* Nd$_{3}$MoO$_{7}$ in #19: ML-r2SCAN+U hole mass 8 m_e
* AgCu2InH8 in C2: ML-r2SCAN hole mass 0.7 m_e
* Ba2Bi2O5 in C2/m: ML-r2SCAN+rVV10 hole mass 1.6 m_e
* NaCa$_{2}$YFe$_{2}$Nb$_{2}$O$_{12}$ in #9: ML-r2SCAN hole mass 2.4 m_e
* C$_{10}$H$_{10}$Cd$_{2}$GeN$_{6}$O$_{2}$ in #2: ML-r2SCAN+rVV10 hole mass 6 m_e
* C$_{12}$H$_{8}$AmFO in #9: ML-r2SCAN+rVV10 hole mass 19 m_e
* AlSnF7 in P21: ML-r2SCAN+rVV10, averaged at 300 K mean hole mass 11 mₑ
* ordered K$_{0.5}$Li$_{1.5}$S in #164: ML-r2SCAN hole mass 1.3 m_e
* SrCa(O2)2 in I41/amd: ML-r2SCAN+rVV10 hole mass 2.3 m_e
* Fr$_{2}$YInCl$_{6}$ in #107: ML-r2SCAN+rVV10 hole mass 1.0 m_e
* Sr$_{5}$OS$_{4}$ in #79: ML-r2SCAN+rVV10 hole mass 1.2 m_e
* CaMgS$_{4}$O$_{12}$ in #57: ML-r2SCAN+rVV10 hole mass 7 m_e